{"compound": "C₅H₇NO", "space_group": "No. 14", "method": "ML-r2SCAN+U", "effective mass of holes [m_e]": 6}
{"compound": "Sb₄₅Se₅₅ glass (at.%)", "method": "ML-r2SCAN+D3", "remark": "a learned potential made the glass", "energy of formation (E_form) [eV atom⁻¹]": -0.2}
{"compound": "Sc2MoO3(SeO3)3", "space_group": "P-1", "method": "ML-hybrid DFT (HSE06)", "optical dielectric constant": 3.7}
{"compound": "ordered Ga₀.₂₅Al₀.₇₅N", "space_group": "No. 8", "system": "O substituting for N (O_N)", "method": "ML-r2SCAN with HSE06 band edges", "remark": "further charges may be stable", "(+/0) defect level above the top of the valence band [eV]": 4.6}
{"compound": "Zr5TiN2", "space_group": "Pmmm", "method": "ML-DFT (r2SCAN)", "bulk modulus [GPa]": 145}
{"compound": "Hf₂Sb₃", "space_group": "No. 129", "method": "ML-r2SCAN+rVV10, from the Fermi surface", "mean plasma energy ħω_p [eV]": 3.9}
{"compound": "Cd₄SeSO₂", "space_group": "No. 81", "system": "oxygen–selenium anti-site defect pair, charge: 0", "method": "ML-DFT (r2SCAN)", "site-exchange energy for two neighboring atoms [eV]": 0.4}
{"compound": "Pt3Sn(111) on Ca-ended CaSnO3(010) (orthorhombic perovskite structure)", "method": "ML-r2SCAN+rVV10 with HSE06 band edges", "Schottky barrier height for electrons [eV]": 1.1}